Sr2Ag4Cu3In (space group P-4m2, tetragonal) was studied in ML-r2SCAN, where its minimum Drude plasma frequency over polarization directions equals 4.22 eV. Within ML-r2SCAN, chromium diboride (space group P63/mmc, hexagonal) is found to have a minimum Drude plasma frequency over polarization directions of 3.31 eV. Within ML-r2SCAN, Cu2Tl (space group P-62m, hexagonal) is found to have a minimum Drude plasma frequency over polarization directions of 5.59 eV. Within ML-r2SCAN, Sc2Au3SnAl4 (space group P-4m2, tetragonal) is found to have a minimum Drude plasma frequency over polarization directions of 2.85 eV. Hf3Pd2 (space group P4/mbm) was studied in ML-r2SCAN, where its minimum Drude plasma frequency over polarization directions equals 2.15 eV. SrPd4In8 (space group C2/c, monoclinic) was studied in ML-r2SCAN, where its minimum Drude plasma frequency over polarization directions equals 3.51 eV. Ti2GaP (space group P21/m, monoclinic) was studied in ML-r2SCAN, where its minimum Drude plasma frequency over polarization directions equals 2.26 eV. Within ML-r2SCAN, Ca8Ag (space group I4/mmm, tetragonal) is found to have a minimum Drude plasma frequency over polarization directions of 3.41 eV. Within ML-r2SCAN, Pt4AgAu (space group C2/m, monoclinic) is found to have a minimum Drude plasma frequency over polarization directions of 4.49 eV. Within ML-r2SCAN, Hf6Mg10Sc5Cr4 (space group Cmc21, orthorhombic) is found to have a minimum Drude plasma frequency over polarization directions of 1.12 eV. Within ML-r2SCAN, MgMn9Ge2 (space group R-3m, rhombohedral) is found to have a minimum Drude plasma frequency over polarization directions of 1.93 eV. MgRh6Ga5 (space group C2/m, monoclinic) was studied in ML-r2SCAN, where its minimum Drude plasma frequency over polarization directions equals 4.37 eV. Within ML-r2SCAN, HfVNi2Cu2Al2 (space group P-4m2, tetragonal) is found to have a minimum Drude plasma frequency over polarization directions of 2.49 eV. NbPtAg (space group I4mm, tetragonal) was studied in ML-r2SCAN, where its minimum Drude plasma frequency over polarization directions equals 4.18 eV. Ba2Sr2Ni5Ag5Au8 (space group Cm, monoclinic) was studied in ML-r2SCAN, where its minimum Drude plasma frequency over polarization directions equals 2.47 eV. La6Gd3Zn3Au2 (space group P42/mmc, tetragonal) was studied in ML-r2SCAN, where its minimum Drude plasma frequency over polarization directions equals 1.79 eV.